Machine-learning estimates, not calculations

P4/nmm AgLaOS(102) on I-42d CdGeAs2(101)
functional: ML-estimated r²SCAN+rVV10
W_sep: 0.5 J m-2

C(0001) [P6_3/mmc]/Ni3Sn4(100) [C2/m]
functional: ML-estimated r²SCAN+rVV10
W_sep: 0.8 J m-2

LaZn5(0001) [P6/mmm]/La4Ti3O12(0001) [R-3]
functional: ML-estimated r²SCAN+rVV10
remark: this method failed a lab check: work of separation
W_sep: 1.4 J m-2

TiN(001)/orthorhombic perovskite-structured CaTiO3(100)
functional: ML-estimated r²SCAN+rVV10
remark: this method failed a lab check: a work of adhesion's change between two substrates
W_sep: 1.3 J m-2

BaTiO3(100) [Amm2]/LiBr(100) [Fm-3m]
functional: ML-estimated r²SCAN+rVV10
W_sep: 0.9 J m-2

SrMg2As2(0001) [P-3m1]/K3P(10-10) [P6_3/mmc]
functional: ML-estimated r²SCAN+rVV10
W_sep: 0.5 J m-2

Al(100) [Fm-3m]/Sb2Se3(100) [Pnma]
functional: ML-estimated r²SCAN+rVV10
remark: this method failed a lab check: work of separation
W_sep: 0.7 J m-2

P63/mmc PdTe(10-11) on P63/mmc Zr2N2S(0001)
functional: ML-estimated r²SCAN+rVV10
remark: this method failed a lab check: work of separation
W_sep: 0.7 J m-2